formula & functional & remark & electron barrier [eV] \\
\hline
amorphous Si$_{0.5}$Sm$_{0.5}$O$_{1.27}$N$_{0.32}$/GaAs stack & ML-r²SCAN with hybrid band edges & a learned potential made the glass; this method failed a lab check; 4f levels left out & 2.3 \\
monolayer WSi2N4 on PdBi2 & ML-r²SCAN+rVV10 with HSE06 band edges & this method failed a lab check & 0.7 \\